Surrogate-model predictions

compound, theory, separation work [J m⁻²]
LaPd3(111)/TbHg(111), ML-predicted r2SCAN+rVV10, 2.4